Neural-network predictions for known or invented materials:

cubic CaSe (100)/grossite CaAl4O7 (11-1) stack by ML-r2SCAN+rVV10 with HSE06 band edges → band offset VBM(CaSe) − VBM(CaAl4O7) 2.2 eV